Machine-learning estimates, not calculations

monoclinic HfO2, nearest-neighbor pair of a Cu_i interstitial and a Ti_Hf substitution; ML-estimated HSE06; energy gain upon Ti_Hf(-1) + Cu_i(+1) → Ti_Hf–Cu_i(0): 0.8 eV